Estimated by a model fitted to DFT

| Compound | Space group | Case | Theory | Remark | Result |
|---|---|---|---|---|---|
| HfZrO4 | Pc | N on O's site next to interstitial Be, an ordered alloy | ML-predicted HSE06 | - | stabilization energy of the pair in N_O(-1) + Be_i(+2) → N_O–Be_i(+1) 1.03 eV |
| wurtzite ZnO | - | Y_Zn-V_O pair | estimated HSE06 | shallow levels aren't counted | transition level below conduction band (+3/+1) 1.4 eV |
| β-Si3N4 | - | complex of B on the Si site and a missing Si atom | surrogate HSE06 | - | association energy for B_Si(0) + v_Si(0) → B_Si–v_Si(0) 1.29 eV |
| alpha-quartz SiO$_2$ | - | complex of a K atom occupying a Si lattice site and interstitial vanadium | surrogate DFT-HSE06 | - | binding energy (positive if they attract) (K_Si(-3) + vanadium_i(+1) → K_Si–vanadium_i(-2)) 3.41 eV |
| SiGe | F-43m | migration of interstitial chromium, ordered zinc-blende, charge +2 | ML-predicted HSE06 | - | migration barrier 0.83 eV |
| diamond cubic Si | - | interstitial N next to interstitial Si | estimated HSE06 | - | binding energy evaluated at the valence band's top 2.3 eV |
| bulk 2H-MoS2 | - | Y on the Mo sublattice paired with interstitial Mn at nearest-neighbour distance | surrogate HSE06 | - | binding energy when E_F lies at the valence band's top 1.33 eV |
| h-BN | P63/mmc | Br atom occupying a N site paired with substitutional Sn on the B sublattice | ML-estimated HSE06 | - | binding energy evaluated at mid-gap 1.76 eV |
| zinc-blende InP | - | substitutional S on the P sublattice diffusing with a P vacancy in charge state -2 | ML-estimated HSE06 | - | activation energy for migration 2.42 eV |
| hafnon (HfSiO4) | - | one Cl atom in place of a host O atom in the first coordination shell of a vacancy left by a missing O atom | ML-HSE06 | - | binding energy (positive if they attract) (between neutral defects) 1.25 eV |
| monoclinic HfO2 | P21/c | 1NN complex of the Te_O substitutional defect with B occupying one Hf site | surrogate HSE06 | - | neutral binding energy 3.69 eV |
| zinc-blende AlAs | F-43m | C_As substitution next to substitutional gallium on the arsenic sublattice | ML-predicted HSE06 | - | fixed-charge binding energy (q = -1) 0.27 eV |